In0.125Al0.6875Ga0.1875P/AlAs heterojunction on a (001) GaAs substrate | ML-HSE06 with spin–orbit coupling | estimated bandgap of In0.125Al0.6875Ga0.1875P 1.93 eV
AlAs0.375P0.625/GaAs on InP(001) | ML-HSE06 with spin–orbit coupling | estimated bandgap of AlAs0.375P0.625 1.51 eV
AlxGa1−xSb (x = 0.375)/In0.6875Ga0.3125As0.6875P0.3125 heterojunction on a (001) InP substrate | ML-HSE06 with spin–orbit coupling | estimated bandgap of Al0.375Ga0.625Sb 0.88 eV
InxGa1−xAs (x = 0.875)/InxGa1−xAs (x = 0.75) heterojunction on a (001) In0.625Al0.375As substrate | ML-HSE06 with spin–orbit coupling | estimated bandgap of In0.875Ga0.125As 0.359 eV
InxAl1−xP (x = 0.125)/In0.1875Al0.375Ga0.4375As heterojunction on a (001) GaAs substrate | ML-HSE06 with spin–orbit coupling | estimated bandgap of In0.125Al0.875P 1.95 eV
InxGa1−xAs (x = 0.375)/MgS0.8125Se0.125Te0.0625 heterojunction on a (001) GaAs0.5625Sb0.4375 substrate | ML-HSE06 with spin–orbit coupling | estimated bandgap of In0.375Ga0.625As 0.66 eV
GaAs1−xSbx (x = 0.5)/In0.3125Al0.25Ga0.4375As heterojunction on a (001) GaAs substrate | ML-HSE06 with spin–orbit coupling | estimated bandgap of GaAs0.5Sb0.5 0.85 eV
InxGa1−xSb (x = 0.3125)/InxGa1−xSb (x = 0.25) heterojunction on a (001) GaSb substrate | ML-HSE06 with spin–orbit coupling | estimated bandgap of In0.3125Ga0.6875Sb 0.364 eV
GaP/Al0.9375Ga0.0625As0.3125P0.6875 on GaAs(001) | ML-HSE06 with spin–orbit coupling | estimated bandgap of GaP 1.54 eV
ZnxCd1−xSe (x = 0.25)/In0.5Al0.5P0.4375Sb0.5625 heterojunction on a (001) InP substrate | ML-HSE06 with spin–orbit coupling | estimated bandgap of Zn0.25Cd0.75Se 1.48 eV
GaSb/In0.4375Al0.5625As0.125Sb0.875 heterojunction on a (001) In0.25Ga0.75Sb substrate | ML-HSE06 with spin–orbit coupling | estimated bandgap of GaSb 0.395 eV
In0.625Al0.125Ga0.25As0.125P0.875/In0.375Ga0.625As0.75Sb0.25 heterojunction on a (001) AlAs0.25Sb0.75 substrate | ML-HSE06 with spin–orbit coupling | estimated bandgap of In0.625Al0.125Ga0.25As0.125P0.875 0.96 eV